{"compound": "rutile RuO2(100)/rhombohedral GeTe(11-20) stack", "method": "ML-r2SCAN+rVV10", "remark": "this method failed a lab check", "separation work [J m⁻²]": 1.2}
{"compound": "P-6m2 MoC(10-10) on I-42d CuInS2(110)", "method": "ML-r2SCAN+rVV10", "remark": "this method failed a lab check", "separation work [J m⁻²]": 1.4}
{"compound": "Fdd2 Sr3P4(100) on Pmc21 AlGaN2(010) [wurtzite (10-10)]", "method": "ML-r2SCAN+rVV10", "remark": "this method failed a lab check", "separation work [J m⁻²]": 1.4}
{"compound": "β-PbF2(111)/hexagonal CaAgAs(10-10) stack", "method": "ML-r2SCAN+rVV10", "remark": "this method failed a lab check", "separation work [J m⁻²]": 1.2}
{"compound": "Im-3m Cr(100) on Fm-3m Co(110)", "method": "ML-r2SCAN+rVV10", "remark": "this method failed a lab check", "separation work [J m⁻²]": 3.8}
{"compound": "fcc Pt(111)/cubic TaIr3(100) stack", "method": "ML-r2SCAN+rVV10", "remark": "this method failed a lab check", "separation work [J m⁻²]": 5.7}
{"compound": "tetragonal ZnSiAs2(110)/monoclinic HfS3(001) stack", "method": "ML-r2SCAN+rVV10", "remark": "this method failed a lab check", "separation work [J m⁻²]": 0.2}
{"compound": "hexagonal CdS(10-10)/α-SeO2(100) stack", "method": "ML-r2SCAN+rVV10", "remark": "this method failed a lab check", "separation work [J m⁻²]": 0.3}